Source of all values: a machine-learned model estimating the named method's output, not calculations or measurements. Some random noise has been added.

Estimated segregation energy (final minus initial energy as the dopant leaves the semiconductor interior for the best interface site) for the Zn interstitial at the interface between amorphous TiZrO<sub>4</sub> and Ge(100) (remark: an idealized interface; a learned potential made the glass) (ML-estimated r²SCAN): about -2.1 eV.
In the case of Sb on O's site next to interstitial Sc in alpha-SnO (P4/nmm), the binding energy Eb (positive if bound) for neutral defects from ML-estimated HSE06 is 0.2 eV.
For the Pb(111)/MgO(110) stack with 3/4 ML of O between the layers (remark: not checked against measurements), ML-estimated r²SCAN gives the relaxed work of separation as about 0.83 J m-2.
At the ML-estimated r²SCAN level, the segregation energy for the CrGe/Si(111) heterointerface hosting As on the Si sublattice (remark: an idealized interface) is -0.7 eV.
Estimated interstitial detachment energy (cost of moving the added interstitial far from the cluster, all species neutral) for the complex formed when the Mn interstitial joins a vacancy whose nearest neighbours include three C in silicon-I (ML-estimated HSE06): 3.2 eV.
Evaluating the relaxed interfacial work of separation for an interface holding Zr impurities at 8.8e14 cm⁻² between La(111) and Ti<sub>2</sub>N(101) (remark: not checked against measurements) with ML-estimated r²SCAN gives about 2.1 J m-2.
ML-estimated r2SCAN+rVV10 separation energy per unit area (after relaxation, impurity kept on the side that minimizes the energy) for Tl(0001) bonded to B-ended W<sub>2</sub>B(001) with 5.7 H atoms per square nanometre in between (remark: this method has passed no lab check, and failed one on pairs that react): about 1.1 J m-2.
Method: ML-estimated HSE06; property: E$_{b}$ (neutral pair from neutral constituents, > 0 is attractive); structure: Mg-site As paired with Sc in an interstitial position in magnesium monoxide (Fm-3m, cubic); value: about 7.7 eV.
